Rough figures, taken from calculations and perturbed at random

hexagonal La2O3 (P-3m1), Sr atom occupying a La site next to a H_i interstitial by approximate HSE06 => fixed-charge binding energy for Sr_La(-1) + H_i(-1) → Sr_La–H_i(-2) 0.12 eV
monoclinic HfO2 (P21/c), 1NN complex of one F atom in an interstitial position with In at a site normally held by Hf by approximate HSE06 (remark: In_Hf–F_i can rearrange into a lower defect; F_i can rearrange into a lower defect) => pair binding energy (In_Hf(-1) + F_i(-1) → In_Hf–F_i(-2)) -0.4 eV
β-Ga2O3, F_O-V_O pair by approximate HSE06 => binding energy (positive if they attract) (F_O(+1) + v_O(+2) → F_O–v_O(+3)) -0.91 eV
4H-SiC, Mg on Si's site next to interstitial O by approximate HSE06 => equilibrium binding energy at the valence band's top 1.28 eV
wurtzite GaN (P63mc), complex of aluminum in place of one gallium atom and a manganese atom occupying a gallium site by approximate HSE06 => stabilization energy of the pair in Al_Ga(0) + Mn_Ga(+2) → Al_Ga–Mn_Ga(+2) 0.09 eV
monoclinic ZrO2, Ca_Zr-Ga_Zr pair by approximate HSE06 => binding energy for E_F pinned at the conduction band's bottom -0.01 eV
zircon-type HfSiO4, one Ti atom in place of a host Hf atom next to Si on the Hf sublattice by approximate HSE06 (remark: the host may rearrange around Si_Hf–Ti_Hf(+2); the host may rearrange around Si_Hf(+2)) => binding energy at E_F = the valence band's top 0.65 eV
zinc-blende GaAs (F-43m), Ga on the As site next to Te on the As site by approximate HSE06 => pair binding energy (Ga_As(-2) + Te_As(+1) → Ga_As–Te_As(-1)) 0.54 eV